A fitted model's guesses for real and hypothetical materials (not first-principles results):

Task: estimate the ML-r2SCAN+rVV10 result for amorphous Hf58Al42 oxynitride with 28% N (remark: a learned potential made the glass).
Answer: mass density (ρ) 7.55 g cm⁻³

Q: What does ML-r2SCAN with HSE06 band edges give for a Cl-for-O substitution (Cl_O) in orthorhombic barium zinc oxide BaZn₂O₃ (Immm) (Δμ at the growth limit of lowest defect ΔHf) (remark: further charges may be stable)?
A: The defect formation energy with EF halfway between the VBM and CBM is 1.79 eV.

Task: estimate the ML-r2SCAN result for monoclinic indium gallium silver sulfide In₂GaAg₃S₆ (P2₁/c).
Answer: ΔEf -0.54 eV atom⁻¹

Task: estimate the ML-r2SCAN result for orthorhombic intermetallic Sr₂PdSn₃ (Fmmm).
Answer: plasma energy 2.93 eV

Task: estimate the ML-r2SCAN+rVV10 result for bilayer BaSnF4 (remark: this method failed a lab check).
Answer: work of adhesion (Wad) 0.322 J m-2

Task: estimate the ML-r2SCAN+rVV10 result for a (010)-oriented orthorhombic cesium sodium lithium antimonide CsNaLiSb surface (Pmn2₁).
Answer: E_surf 0.25 J m-2

Q: What does ML-r2SCAN+rVV10 with HSE06 band edges give for Fm-3m ZrO2(110) on P4/ncc Sr3SiO5(101)?
A: The valence band offset ΔEv (positive if lower in Sr₃SiO₅) is -0.31 eV.

Q: What does ML-r2SCAN give for a (010)-oriented orthorhombic calcium cobalt nickel phosphide Ca₃Co₂Ni₄P₆ surface (Immm)?
A: The workfunction is 3.58 eV.

Task: estimate the ML-r2SCAN result for aluminum zirconium oxynitride glass (Al₀.₈₁Zr₀.₁₉O₁.₃₆₇N₀.₁₅₂) (remark: a learned potential made the glass).
Answer: ε(0) 11.6

Task: estimate the ML-r2SCAN with HSE06 band edges result for Al on Ti's site in TiSnO4 (I41md) (remark: further charges may be stable).
Answer: (0/-) CTL above the VBM 0.60 eV

Q: What does ML-r2SCAN give for tetragonal CdZr₄(PO₄)₆ (I4₁/amd) (for T = 300 K)?
A: The kL (no isotope scattering) is 1.98 W m⁻¹ K⁻¹.

Q: What does ML-r2SCAN with HSE06 band edges give for the InAlP₂(001)–PdCu₃ interface (remark: this method failed a lab check)?
A: The Ec − EF at the interface is 1.15 eV.

Task: estimate the ML-r2SCAN+rVV10 with HSE06 band edges result for ML α-In₂Se₃ (tetrahedral In down) on a Sn(100) electrode (remark: this method failed a lab check).
Answer: Ec − EF at the interface 0.28 eV

Task: estimate the ML-HSE06 result for hexagonal Tl₂Si₃GeO₉ (P6₃/m).
Answer: predicted E_gap 4.63 eV

Task: estimate the ML-r2SCAN result for tetragonal scandium tantalum oxide ScTaO₄ (I4₁/a).
Answer: effective mass of electrons 3.0 mₑ

Q: What does ML-r2SCAN give for orthorhombic titanium tungsten niobium boride TiW₃Nb₂B₄ (Amm2)?
A: The plasma energy is 4.18 eV.

Task: estimate the ML-r2SCAN result for the a-SiO₂/a-HfO₂ interface with P–Sc oxide interlayer (cation ratio 75:25) (remark: a learned potential made the glass; this method failed a lab check; the HfO2 is largely crystalline).
Answer: threshold voltage shift ΔVth -0.395 V

Q: What does ML-r2SCAN+rVV10 give for lanthanum tungsten oxynitride glass (La₀.₆₃W₀.₃₇O₁.₁₈₂N₀.₅₈₂) (remark: a learned potential made the glass)?
A: The mass density (ρ) is 6.77 g cm⁻³.

Task: estimate the ML-r2SCAN result for the (10-10) surface of Hf2GeN (P63/mmc).
Answer: E_surf 1.50 J m-2

Task: estimate the ML-r2SCAN+rVV10 with HSE06 band edges result for ML MoS₂ on a Bi(011̄2) electrode (remark: this method failed a lab check).
Answer: Ec − EF at the interface 0.35 eV

Q: What does ML-r2SCAN+rVV10 give for triclinic hafnium molybdenum oxide HfMo₈O₂₆ (P1̄) (remark: without LO-TO splitting)?
A: The highest optical phonon frequency at Γ is 1043 cm⁻¹.

Q: What does ML-r2SCAN with HSE06 band edges give for the SiGe(110)–RuO₂ interface (remark: this method failed a lab check)?
A: The Ec − EF at the interface is 0.64 eV.

Q: What does ML-G0W0 with spin-orbit coupling give for Al2SnSe (I-42d)?
A: The predicted E_gap is 1.54 eV.

Task: estimate the ML-r2SCAN with HSE06 band edges result for O on Te's site in Cu8GeTe6 (Pna21) (in the growth that favours it most) (remark: further charges may be stable).
Answer: defect formation energy with EF halfway between the VBM and CBM 1.77 eV